Surrogate-model predictions

## hexagonal titanium monoselenide (10-10) on top of cubic SiC2N4(100)
ML-predicted r2SCAN+rVV10 results
remark: this method failed a lab check: work of separation
work of separation: 1.55 J/m2

## Fd-3m NdPt2(100) on I41/amd YSi2(001)
ML-predicted r2SCAN+rVV10 results
work of separation: 3.54 J/m2

## fcc copper(100) on top of B2 ErMg(100)
ML-predicted r2SCAN+rVV10 results
work of separation: 2.83 J/m2

## tetragonal Zr5Te4(110) on top of hexagonal tungsten mononitride (10-10)
ML-predicted r2SCAN+rVV10 results
work of separation: 1.44 J/m2

## cubic cadmium selenide (110) on top of monoclinic scandium niobate (110)
ML-predicted r2SCAN+rVV10 results
work of separation: 0.45 J/m2

## tetragonal Pd4Se(001) on top of cubic barium fluoride (111)
ML-predicted r2SCAN+rVV10 results
remark: this method failed a lab check: work of separation
work of separation: 0.67 J/m2

## hexagonal hafnium(0001) on top of β-K2SO4(100)
ML-predicted r2SCAN+rVV10 results
remark: this method failed a lab check: work of separation
work of separation: 0.6 J/m2

## Cc Cu2SnS3(010) on Pm-3m RbCaF3(110)
ML-predicted r2SCAN+rVV10 results
work of separation: 0.76 J/m2

## cubic SrMg(100) on top of tetragonal silver gallium selenide (101)
ML-predicted r2SCAN+rVV10 results
remark: this method failed a lab check: work of separation
work of separation: 1.77 J/m2

## cubic cesium fluoride (110) on top of tetragonal copper gallium telluride (110)
ML-predicted r2SCAN+rVV10 results
work of separation: 0.63 J/m2

## tetragonal PaAs2(001) on top of tetragonal Ti4O5(001)
ML-predicted r2SCAN+rVV10 results
work of separation: 1.44 J/m2

## trigonal discandium carbide (0001) on top of α-AlAsO4(0001)
ML-predicted r2SCAN+rVV10 results
remark: this method failed a lab check: work of separation
work of separation: 4.27 J/m2

## hexagonal Nb5N6(0001) on top of tetragonal iron palladium (101)
ML-predicted r2SCAN+rVV10 results
work of separation: 2.41 J/m2

## strontium molybdate(IV) (110) covered by cobalt aluminide (110)
ML-predicted r2SCAN+rVV10 results
remark: this method has passed no lab check, and failed one on pairs that react
work of separation: 1.92 J/m2

## Ca-terminated calcium stannate (010) covered by copper(111)
ML-predicted r2SCAN+rVV10 results
remark: this method failed a lab check: a work of adhesion's change between two substrates
work of separation: 0.98 J/m2

## Fm-3m Cu(100) on I41/a BaMoO4(001)
ML-predicted r2SCAN+rVV10 results
remark: this method failed a lab check: work of separation
work of separation: 0.74 J/m2

## C15 YRh2(110) on top of tetragonal hafnium oxide (100)
ML-predicted r2SCAN+rVV10 results
remark: this method failed a lab check: work of separation
work of separation: 2.27 J/m2

## monoclinic Ir4Si5(001) on top of tetragonal zirconium dihydride (101)
ML-predicted r2SCAN+rVV10 results
work of separation: 3.27 J/m2

## NaTl-type LiGa(110) on top of cubic ZrRh3(110)
ML-predicted r2SCAN+rVV10 results
work of separation: 3.4 J/m2

## hcp lutetium(10-11) on top of rhombohedral yttrium oxyfluoride (0001)
ML-predicted r2SCAN+rVV10 results
remark: this method failed a lab check: work of separation
work of separation: 1.18 J/m2

## tetragonal MnPd(101) on top of cubic copper niobium sulfide (110)
ML-predicted r2SCAN+rVV10 results
remark: this method failed a lab check: work of separation
work of separation: 1.55 J/m2

## L12 VRh3(100) on top of fcc silver(111)
ML-predicted r2SCAN+rVV10 results
work of separation: 3.17 J/m2

## trigonal Co2AlSi2(0001) on top of orthorhombic silver thioarsenate (010)
ML-predicted r2SCAN+rVV10 results
remark: this method failed a lab check: work of separation
work of separation: 1.61 J/m2

## Pnma TiSi(001) on R-3m RbLaS2(0001)
ML-predicted r2SCAN+rVV10 results
remark: this method failed a lab check: work of separation
work of separation: 0.3 J/m2

## sulvanite-type copper vanadium selenide (100) on top of cubic rubidium auride (100)
ML-predicted r2SCAN+rVV10 results
work of separation: 0.99 J/m2

## hexagonal Hf5Si3(10-10) on top of cubic HfW2(100)
ML-predicted r2SCAN+rVV10 results
work of separation: 4.66 J/m2

## cubic cesium bromide (110) on top of tetragonal Ba2ZnN2(001)
ML-predicted r2SCAN+rVV10 results
work of separation: 0.42 J/m2

## P63/mmc Mg(0001) on 6H SiC(0001)A
ML-predicted r2SCAN+rVV10 results
remark: this method failed a lab check: work of separation
work of separation: 2.05 J/m2

## bcc tantalum(110) on top of B2 TiTc(111)
ML-predicted r2SCAN+rVV10 results
work of separation: 4.84 J/m2

## monoclinic tantalum triselenide (001) on top of tetragonal Nb3Si2(110)
ML-predicted r2SCAN+rVV10 results
work of separation: 2.65 J/m2

## Pm-3m NbIr3(110) on Cmcm Pd3Te2(010)
ML-predicted r2SCAN+rVV10 results
work of separation: 3.62 J/m2

## D022 NbGa3(101) on top of cubic Sc3InN(110)
ML-predicted r2SCAN+rVV10 results
work of separation: 2.68 J/m2